Learned estimates of DFT results

With ML-r²SCAN, we obtain for hexagonal Sr2TmZr6 (P-62m, #189) a speed of sound (longitudinal) of 3.9 km s⁻¹.